Source of all values: a machine-learned model estimating the named method's output, not calculations or measurements. Some random noise has been added.

The entry for Al(Ce)–Ti(i) in ceria (CeO2) records the ML-estimated HSE06 binding energy (neutral pair from neutral constituents, > 0 is attractive) as 3.0 eV.
With the ML-estimated HSE06 functional, the capture energy (drop in energy on adding one neutral interstitial to the neutral cluster) for an interstitial silver atom held at a cluster of two Mg substituted next to a vacancy in diamond cubic silicon works out to 3.0 eV.
Question: For a pair made of Au substituting for Zr and a C interstitial in baddeleyite (ZrO₂), what is the binding energy (positive if they attract) (between neutral defects) in ML-estimated HSE06? Answer: 2.36 eV.
According to ML-estimated HSE06, the interstitial trapping energy for one niobium atom in an interstitial position added to a single C3V defect in Si-I (remark: all defects neutral) equals 4.56 eV.
In ML-estimated HSE06, the binding energy of the complex for neutral defects (positive if bound) associated with the complex formed by a Nb atom occupying an Al lattice site and a S atom occupying an O lattice site (Nb(Al)–S(O)) in alpha-Al2O3 (R-3c) is 0.0 eV.
Entry for interstitial boron where Cr₃Si meets Si (110) (remark: an idealized interface): ML-estimated r2SCAN best-site segregation energy = about -4.1 eV.
Going by ML-estimated HSE06, the binding energy (energy released on pairing) for neutral pair from neutral constituents for a lanthanum–chromium defect pair (LaTi–CrTi) in anatase titania should be 1.2 eV.
For TiN (001)/TiSi-terminated Ti₅Si₃ (0001) with 6.3 oxygen atoms per square nanometre between film and substrate (remark: this method has passed no lab check, and failed one on pairs that react), the work of adhesion (energy per area to part the interface into relaxed surfaces, leaving the impurity where the energy is lower) at the ML-estimated r2SCAN+rVV10 level of theory is 1.2 J/m2.
With exchange and correlation described by ML-estimated r2SCAN, the interface segregation energy for the tungsten interstitial at the plane of contact between Fe and Ge (110) (remark: an idealized interface) is about -3.1 eV.
Our ML-estimated r2SCAN estimate of the relaxed film-substrate work of separation for the Sn (100)/VC (110) interface with 10.3 atoms/nm² of hydrogen (remark: not checked against measurements) is 0.4 J/m2.
For a system consisting of the GdSi/SiGe (001) interface with the beryllium-on-Si substitution (remark: an idealized interface), the ML-estimated r2SCAN interface segregation energy is -1.4 eV.
The ML-estimated r2SCAN segregation energy (energy change on moving the dopant from inside the semiconductor to its most stable interface site) for an extra hafnium atom between lattice sites at the Yb (fcc)/SiGe (110) interface (remark: an idealized interface) is -2.2 eV.
